Properties predicted by machine learning for real and hypothetical materials (not simulated directly)

Crystal  Space group  Case  Method  Result
mercury(II) telluride  P4₂/mnm  (100) surface plane  an ML model of the study of adsorption in HSE06+D4 (starting from r2SCAN+rVV10's structures)  O* adsorption energy ΔE_ads (hybrid DFT, HSE06+D4) 2.34 eV
Au1 Zn3  Pm3̄m  (111) surface plane  ML-r²SCAN  ΔE_S* (r2SCAN) -0.78 eV
Co7 Mg1 V10  Amm2  (001) surface plane  ML-RPBE  O adsorption energy (RPBE) -1.25 eV
Mo1 N5 W2  C222₁  (011) surface plane  ML-RPBE  N adsorption energy (RPBE) -0.06 eV
Hf1 O6 Sr2 Zr1  P4mm  (110) surface plane  ML-RPBE  H adsorption energy (RPBE) 0.79 eV
Ag3 Ba1 Si1  P4/nmm  (001) surface plane  ML-r²SCAN  r²SCAN adsorption energy of CH₃ 0.55 eV
Sc2Mn5TiC8  P4/mmm  (216) surface  ML-RPBE  CO adsorption energy (RPBE) -1.31 eV
Ba3 In1 Si1  C2/m  (100) surface plane  ML-RPBE  S adsorption energy (RPBE) -2.69 eV